To the reader: each result here is what a machine-learned model estimates the named functional would give, not a calculation or measurement. Some random noise has been added.

ML-estimated DFT-HSE06 puts the binding energy (positive if they attract) (between neutral defects) for the Bi–Sr complex (Bi_In–Sr_In) in zinc-blende InP at 0.93 eV.
ML-estimated DFT-HSE06 pairing energy (neutral defects, positive = bound) for a defect pair of a Fe interstitial and a Na interstitial in cubic cadmium telluride: 0.8 eV.
For the Cr(110)/HfO2(-111) (baddeleyite type) stack with 9.2 Cl atoms per square nanometre between the layers (remark: this method failed a lab check: a work of adhesion's change between two substrates), ML-estimated r2SCAN+rVV10 gives the work of separation after relaxation as 0.4 J m⁻².
The ML-estimated DFT-HSE06 value of the binding energy (positive if they attract) (between neutral defects) for a chromium–sodium defect pair (Cr(Cd)–Na(i)) in cadmium telluride is 0.4 eV.
Evaluating the interface segregation energy (referenced to the dopant inside the semiconductor, negative if the best interface site attracts it) for Al on the Ge sublattice placed at the ZrSi2-on-Ge(110) interface (remark: an idealized interface) with ML-estimated DFT-r2SCAN gives -0.60 eV.
The predicted segregation energy (energy change on moving the dopant from inside the semiconductor to its most stable interface site) for C on the Ge sublattice at the Ni3Si (Cu3Au type)/Ge(111) interface (remark: an idealized interface), using ML-estimated DFT-r2SCAN, is -1.0 eV.
Checked the ML-estimated DFT-r2SCAN bulk-to-interface transfer energy (dopant energy at the best interface site minus that in the semiconductor) for Sn at a site normally held by Si where SiO2 meets SiGe3(001) (remark: an idealized interface; a learned potential made the glass) and got -1.0 eV.
